Calculated results with some random noise added

Task: estimate the approximate hybrid DFT (HSE06) result for the (Si<sub>Hf</sub>–N<sub>i</sub>) defect complex in baddeleyite-type hafnium oxide (remark: N_i can rearrange into a lower defect).
Answer: binding energy (positive if they attract) (Si_Hf(+1) + N_i(+3) + h⁺ → Si_Hf–N_i(+5)) 2.81 eV

Task: estimate the approximate hybrid DFT (HSE06) result for the (Hf<sub>Al</sub>–V<sub>Al</sub>) defect complex in wurtzite aluminum nitride.
Answer: transition level above valence band (+1/0) 1.06 eV

Task: estimate the approximate hybrid DFT (HSE06) result for the (Be<sub>B</sub>–Si<sub>B</sub>) defect complex in cubic boron nitride.
Answer: binding energy (positive if they attract) (between neutral defects) 6.92 eV

Q: What does approximate hybrid DFT (HSE06) give for Ga on Zr's site in monoclinic ZrO2 (P21/c)?
A: The transition level above valence band (0/-1) is 0.68 eV.